ML estimates for materials that may not exist.

ML-DFT-r2SCAN run on N1 Ru1 Sc2 Zn4 (#186) finished: reflectivity (633 nm) = 52 %
ML-DFT-r2SCAN run on CrRh5Al4 (Cmmm) finished: interband ε_2 at 2 eV = 19
ML-DFT-r2SCAN run on La2In4CaSi3 (P-4m2) finished: interband ε_2 at 1.25 eV = 33
ML-DFT-r2SCAN run on C1 Ca1 F1 (#12) finished: below-bandgap Fresnel reflectance = 0.064
ML-r²SCAN+rVV10 run on Ba1 S3 Te1 (#62), (011) face finished: isotropic surface stress f (tensile positive) = 0.2 N/m
ML-DFT-r2SCAN run on Ag1 C1 Ti2 (#166) finished: interband ε_2 at 1 eV = 42
ML-r²SCAN+rVV10 shifted to the HSE06 gap run on Br12 Ca2 In3 K5 (#13) finished: limiting efficiency of a 0.5-micrometre-thick solar cell based on the direct absorption spectrum = 0 %
ML-r²SCAN+rVV10 run on Pt₂Si₃ (0001) [P6₃/mmc]/Si (111) [Fd3̄m] interface finished: shortest interatomic distance across the interface = 2.3 angstrom
ML-DFT-r2SCAN run on Dy1 Mg1 Sn1 (#139) finished: cell volume per atom = 25 A^3/atom
ML-DFT-r2SCAN run on La2Mg4IrAu (Amm2) finished: N(E_F) = 0.53 per eV per atom
ML-r²SCAN+rVV10 run on In4Cu3SiGe2Te9 (Cmcm) finished: interband ε_2 at 2 eV = 14
ML-DFT-r2SCAN run on Mg2Ni7 (R-3m) finished: rms electron group velocity at E_F = 3.1 ×10⁵ m/s
ML-r²SCAN+U and HSE06 run on Ti3Mn6Fe2SiO16 (P21) finished: maximum k_t² = 0.4 %
ML-r²SCAN+rVV10 shifted to the HSE06 gap run on Cs3 Sb1 (#225) finished: limiting efficiency of a 0.5-micrometre-thick solar cell based on the direct absorption spectrum = 22 %
ML-r²SCAN + SOC run on beta-NaGaO₂ finished: spin-orbit-induced spin splitting in the valence band = 0.0 meV
ML-r²SCAN+U run on Cr3 Mn1 O8 (#12), calculated at 300 K finished: wave-like tunneling share of κ_L in percent = 1
ML-DFT-r2SCAN run on Ag1 Co1 Y1 (#63) finished: largest on-site spin moment (sphere-integrated) = 1.6 μ_B
ML-DFT-r2SCAN run on Sc1 Si2 V2 (#139) finished: isochoric specific heat capacity (298 K) = 0.53 kJ/(kg K)
ML-DFT-r2SCAN run on La4C (P-3m1) finished: interband ε_2 at 3 eV = 10
ML-DFT-r2SCAN run on Fe1 Ga1 Pd2 (#119) finished: largest atom-resolved magnetic moment = 3.2 μ_B
ML-r²SCAN+rVV10 run on W₃₀S₂₉In₂₂Te₁₉ glass (remark: a learned potential made the glass) finished: average nearest-neighbor bond length = 2.70 angstrom
ML-r²SCAN+rVV10 run on As3 Sn1 Te6 (#8) finished: density of states at the Fermi energy including spin-orbit interaction = 0.31 per eV per atom
ML-r²SCAN+U run on Cl2 F1 In1 Mn1 (#123) finished: net magnetization = 0.00 μB/atom
ML-DFT-r2SCAN run on N3 Zn2 Zr1 (#36) finished: vibrational contribution to the free energy at 50 K = 60 meV per atom